Neural-network predictions for possibly hypothetical materials (not first-principles results).

Formula  Space group  Method  Formation energy [eV/atom]
Sr4PdCuFe2  P-6m2  ML-r2SCAN+rVV10  0.0
KHf20HBr8  Pm, no. 6  ML-r2SCAN  -0.6
Si2CO2  I4_1/amd, no. 141  ML-r2SCAN+rVV10  -1.8
Hf2V3Te2Pd2Rh12  Pmmn  ML-r2SCAN  -0.5
ZrAlIn3Ni2  P2_1/m, no. 11  ML-r2SCAN  -0.4
MgNiSeS  I212121  ML-r2SCAN+rVV10  -0.9
Zr2PtGe2  C2/m, no. 12  ML-r2SCAN  -0.9
palladium diselenide  Cmce, no. 64  ML-r2SCAN+rVV10  -0.3
Mg3Al4Tl3Ag3Au4  Immm, no. 71  ML-r2SCAN  -0.2
Cs7Sr7EuI23  I-43m, no. 217  ML-r2SCAN+rVV10  -1.9
MgAl2TiO6  P2/c, no. 13  ML-r2SCAN  -3.2
Zr2AlPd  P4/mmm, no. 123  ML-r2SCAN  -0.5
Ti4In3Ga2  C2/m, no. 12  ML-r2SCAN  -0.3
Ca4ZrPt15  P4/mmm, no. 123  ML-r2SCAN  -0.8
Al3Tl3InGaSb8  Cmcm  ML-r2SCAN+rVV10  -0.1
Li2In3Si2As  Imm2, no. 44  ML-HSE06  -0.2
NaMgSn3N5  P2_1, no. 4  ML-r2SCAN  -0.2
Sr7Ca2AlPO13  P1, no. 1  ML-SCAN  -3.0
SrPdVO5  P-1  ML-r2SCAN  -2.2
Nb3Fe2B12Mo  P4_2/mmc, no. 131  ML-r2SCAN  -0.4
Fe3Cu2P3S2  P-6m2, no. 187  ML-r2SCAN  -0.3
In7SnBi5  Cm  ML-r2SCAN+rVV10  0.0
La2ScNi3Ge4  P-4m2, no. 115  ML-r2SCAN  -0.8
BaLa2Ga9Te9  Cc, no. 9  ML-r2SCAN+rVV10  -0.7